Machine-learning estimates, not calculations

alpha-Al2O3, Sb on the Al site neighboring Ga on the Al site (Sb_Al–Ga_Al) / estimated DFT-HSE06 / binding energy E_b (positive means attraction) for neutral defects: 0.11 eV
rhombohedral perovskite LaAlO3, Ta on the La site neighboring Hf on the Al site (Ta_La–Hf_Al) / estimated DFT-HSE06 / binding energy E_b (positive means attraction) for E_F at the CBM: 0.76 eV
m-HfO2, Zr on the Hf site neighboring Na on the Hf site (Zr_Hf–Na_Hf) / estimated DFT-HSE06 / binding energy E_b (positive means attraction) for (Na_Hf–Zr_Hf)^{-1} formed from Na_Hf^{-1} + Zr_Hf^{0}: 0.03 eV
GaN, Zn on the Ga site neighboring W on the Ga site (Zn_Ga–W_Ga) / surrogate DFT-HSE06 / binding energy E_b (positive means attraction) for (W_Ga–Zn_Ga)^{+1} formed from W_Ga^{+2} + Zn_Ga^{-1}: 1.04 eV